Within ML-r2SCAN, the interface between crystalline NiW and HfO2, with 4.5 O/nm² at the interface (remark: a learned potential made the glass) is found to have an unrelaxed work of adhesion of 3.0 J/m^2.
Within ML-r2SCAN, the interface between crystalline RuTi and Al2O3 (remark: a learned potential made the glass) is found to have an unrelaxed work of adhesion of 3.5 J/m^2.
crystalline Zr on amorphous ZrO2 with 4.5 O/nm² between them was studied in ML-r2SCAN (remark: a learned potential made the glass), where its unrelaxed work of adhesion equals 3.8 J/m^2.
Within ML-r2SCAN, the interface between crystalline CuRh and ZrO2 (remark: a learned potential made the glass) is found to have an unrelaxed work of adhesion of 1.3 J/m^2.
the interface between W3Ag and SiO2 was studied in ML-r2SCAN (remark: a learned potential made the glass), where its unrelaxed work of adhesion equals 0.8 J/m^2.
Within ML-r2SCAN, RuTc on amorphous HfO2 (remark: a learned potential made the glass) is found to have an unrelaxed work of adhesion of 2.3 J/m^2.
Within ML-r2SCAN, Ga3Zr on amorphous HfO2 with 2 O/nm² between them (remark: a learned potential made the glass) is found to have an unrelaxed work of adhesion of 2.3 J/m^2.
Within ML-r2SCAN, the interface between largely disordered AuHf and HfO2, with 4.5 O/nm² at the interface (remark: a learned potential made the glass) is found to have an unrelaxed work of adhesion of 4.2 J/m^2.
the interface between crystalline Ti3TaN4 and HfO2, with 4.5 O/nm² at the interface was studied in ML-r2SCAN (remark: a learned potential made the glass), where its unrelaxed work of adhesion equals 4.7 J/m^2.
Within ML-r2SCAN, the interface between Cr3Pt and HfO2 (remark: a learned potential made the glass) is found to have an unrelaxed work of adhesion of 2.8 J/m^2.
Within ML-r2SCAN, the interface between Co3Sr and ZrO2 (remark: a learned potential made the glass) is found to have an unrelaxed work of adhesion of 2.3 J/m^2.
Within ML-r2SCAN, Bi3Ni on amorphous Al2O3 (remark: a learned potential made the glass) is found to have an unrelaxed work of adhesion of 0.2 J/m^2.
Within ML-r2SCAN, the interface between crystalline NbTi and ZrO2, with 2 O/nm² at the interface (remark: a learned potential made the glass) is found to have an unrelaxed work of adhesion of 4.0 J/m^2.
Within ML-r2SCAN, the interface between crystalline Ni3Ir and Al2O3, with 7 O/nm² at the interface (remark: a learned potential made the glass) is found to have an unrelaxed work of adhesion of 1.6 J/m^2.
the interface between OsBi and ZrO2, with 2 O/nm² at the interface was studied in ML-r2SCAN (remark: a learned potential made the glass), where its unrelaxed work of adhesion equals 1.0 J/m^2.
Within ML-r2SCAN, the interface between AuBe and Al2O3, with 7 O/nm² at the interface (remark: a learned potential made the glass) is found to have an unrelaxed work of adhesion of 3.7 J/m^2.